Calculated results with some random noise added

approximate hybrid DFT (HSE06) predicts that the zirconium-silicon pair (Zr(Ga)–Si(Ga)) in beta-Ga2O3 has an Eb (positive = bound) for EF = Ev + Eg/2 of -0.31 eV.
approximate hybrid DFT (HSE06) predicts that the vacancy-aluminum pair (V(O)–Al(Ge)) in rutile GeO2 [P42/mnm, no. 136] has an Eb (positive = bound) for (Al(Ge)–V(O))^{+} from Al(Ge)^{-} + V(O)^{2+} of 0.77 eV.
approximate hybrid DFT (HSE06) gives the yttrium-nitrogen pair (Y(Ti)–N(O)) in anatase TiO2 an Eb (positive = bound) for n-type limit, EF = Ec of -0.96 eV.
approximate hybrid DFT (HSE06) gives the nitrogen-lanthanum pair (N(O)–La(Hf)) in monoclinic HfO2 [P21/c, no. 14] (remark: La_Hf–N_O(0) has rearranged away from the named sites; the host may rearrange around La_Hf–N_O(0)) an Eb (positive = bound) for (La(Hf)–N(O))^{0} from La(Hf)^{-} + N(O)^{+} of 0.63 eV.
approximate hybrid DFT (HSE06) predicts that B on Ge's site next to Sn on Ge's site in zinc-blende SiGe [F-43m] (an ordered alloy) (remark: B_Ge–Sn_Ge(-1) can rearrange into a lower defect; Sn_Ge(0) can rearrange into a lower defect) has an Eb (positive = bound) for neutral defects of -0.23 eV.
approximate hybrid DFT (HSE06) predicts that the chromium-zinc pair (Cr(i)–Zn(Si)) in diamond cubic Si has an Eb (positive = bound) for (Zn(Si)–Cr(i))^{+} from Zn(Si)^{0} + Cr(i)^{+} of 1.69 eV.
approximate hybrid DFT (HSE06) predicts that the lithium-lithium pair (Li(Zn)–Li(Zn)) in zincblende ZnSe [F-43m, no. 216] has an Eb (positive = bound) for (Li(Zn)–Li(Zn))^{0} from Li(Zn)^{-} + Li(Zn)^{-} + 2 h⁺ of 0.02 eV.
approximate hybrid DFT (HSE06) gives the scandium-sodium pair (Sc(Ti)–Na(Sr)) in tetragonal SrTiO3 (remark: sensitive to the host's soft mode; the perfect host can distort, which the reference lacks; the host may rearrange around Na_Sr–Sc_Ti(0)) an Eb (positive = bound) for (Na(Sr)–Sc(Ti))^{0} from Na(Sr)^{-} + Sc(Ti)^{-} + 2 h⁺ of 0.42 eV.
approximate hybrid DFT (HSE06) predicts that vanadium substituting for silicon paired with scandium substituting for silicon in 4H-SiC [P63mc, no. 186] has an Eb (positive = bound) for (Sc(Si)–vanadium(Si))^{2-} from Sc(Si)^{-} + vanadium(Si)^{-} of -0.5 eV.
approximate hybrid DFT (HSE06) predicts that F on O's site next to N on O's site in alpha-quartz SiO2 [P3221] (remark: F_O–N_O(+1) has rearranged away from the named sites) has an Eb (positive = bound) for p-type limit, EF = Ev of -0.67 eV.
approximate hybrid DFT (HSE06) gives the vacancy-tungsten pair (V(O)–W(Hf)) in ordered Hf0.5Zr0.5O2 [Pc, no. 7] (chemically ordered alloy) (remark: some electrons of W_Hf–v_O(-3) may be the host's own; some electrons of W_Hf(-3) may be the host's own) an Eb (positive = bound) for (W(Hf)–V(O))^{3-} from W(Hf)^{3-} + V(O)^{0} of 1.01 eV.
approximate hybrid DFT (HSE06) predicts that C on O's site next to C on O's site in alpha-Al2O3 [R-3c] (remark: C_O–C_O(+4) may not be converged; the host may rearrange around C_O–C_O(+4); a level of C_O–C_O may be missing) has an Eb (positive = bound) for (C(O)–C(O))^{4+} from C(O)^{2+} + C(O)^{2+} of 2.85 eV.